Predictions of a model fitted to DFT for known or invented materials

Li3Mg2NpS6 (C2/m) by ML-DFT-r2SCAN => Fröhlich coupling constant α for holes 3.3
K$_{2}$Pb(OH)$_{6}$ (potassium hexahydroxyplumbate) (R-3) by ML-DFT-r2SCAN => Fröhlich coupling constant α for holes 9.4
ArK$_{2}$Sm$_{2}$Se$_{6}$ (P2$_{1}$) by ML-r2SCAN+rVV10 and r2SCAN => Fröhlich coupling constant α for holes 2.47
ErVO4 (I41/amd) by ML-DFT-r2SCAN => Fröhlich coupling constant α for holes 5.4
ordered Ac$_{2}$Te$_{1.5}$Se$_{1.5}$ (P31c) by ML-r2SCAN+rVV10 and r2SCAN => Fröhlich coupling constant α for holes 1.64
ordered Hg$_{0.5}$Zn$_{0.5}$O (P1) by ML-DFT-r2SCAN => Fröhlich coupling constant α for holes 2.25
Ba4Fe2WO10 (Pnnm) by ML-DFT-r2SCAN => Fröhlich coupling constant α for holes 5.2
Mg$_{3}$As$_{2}$O$_{8}$ (Cmce) by ML-DFT-r2SCAN => Fröhlich coupling constant α for holes 5.6